CsScSe2 (space group R-3m, No. 166) / ML-r2SCAN+rVV10, quasi-harmonic to first order / direction-averaged linear expansion coefficient αL(300 K) computed with the r2SCAN functional: 15.4 ppm/K
Ti3WC3N (space group Pm-3m) / ML-r2SCAN, quasi-harmonic to first order / direction-averaged linear expansion coefficient αL(300 K) computed with the r2SCAN functional: 6.3 ppm/K
Zr16Ta6C9N7 (space group I41md) / ML-r2SCAN, quasi-harmonic to first order / direction-averaged linear expansion coefficient αL(300 K) computed with the r2SCAN functional: 5.5 ppm/K
LaZnFe3O7 (space group R3m, No. 160) / ML-r2SCAN, quasi-harmonic to first order / direction-averaged linear expansion coefficient αL(300 K) computed with the r2SCAN functional: 7.0 ppm/K
RaSnP2 (space group I-42d, No. 122) / ML-r2SCAN, quasi-harmonic to first order / direction-averaged linear expansion coefficient αL(300 K) computed with the r2SCAN functional: 12.2 ppm/K
ordered Sn0.2Ge0.6Si0.2 (space group Cm, No. 8) / ML-r2SCAN / average linear thermal expansivity at T = 300 K: 5.8 ppm/K
SrCa6Sn2As6 (space group Pna21, No. 33) / ML-r2SCAN+rVV10 / average linear thermal expansivity at T = 300 K: 13.6 ppm/K
Ru7TeO16 (space group Immm, No. 71) / ML-r2SCAN / average linear thermal expansivity at T = 300 K: 5.2 ppm/K
Pd3Ag2F4 (space group P3m1, No. 156) / ML-r2SCAN, quasi-harmonic to first order / direction-averaged linear expansion coefficient αL(300 K) computed with the r2SCAN functional: 16.0 ppm/K
Ru7IrS16 (space group Immm, No. 71) / ML-r2SCAN / average linear thermal expansivity at T = 300 K: 6.7 ppm/K
Ni3AgCd2 (space group I-4m2, No. 119) / ML-r2SCAN, quasi-harmonic to first order / direction-averaged linear expansion coefficient αL(300 K) computed with the r2SCAN functional: 16.1 ppm/K
Gd2MoO5 (space group P21/c, No. 14) / ML-r2SCAN, quasi-harmonic to first order / direction-averaged linear expansion coefficient αL(300 K) computed with the r2SCAN functional: 7.4 ppm/K
Ti2MnCu (space group Fm-3m) / ML-r2SCAN, quasi-harmonic to first order / direction-averaged linear expansion coefficient αL(300 K) computed with the r2SCAN functional: 9.7 ppm/K
BeMoN2 (space group R3m, No. 160) / ML-r2SCAN, quasi-harmonic to first order / direction-averaged linear expansion coefficient αL(300 K) computed with the r2SCAN functional: 5.0 ppm/K
AlB2 (space group P6/mmm, No. 191) / ML-r2SCAN, quasi-harmonic to first order / direction-averaged linear expansion coefficient αL(300 K) computed with the r2SCAN functional: 10.6 ppm/K
Ta18Nb9VMo2 (space group P21) / ML-r2SCAN, quasi-harmonic to first order / direction-averaged linear expansion coefficient αL(300 K) computed with the r2SCAN functional: 6.5 ppm/K